Values estimated by a neural network for materials that may not exist

With ML-DFT-HSE06, we obtain for C₁₂H₁₁ClO₄S (No. 2) a predicted E_gap of 4.07 eV. With ML-DFT-HSE06, we obtain for black arsenic a predicted E_gap of 0.28 eV.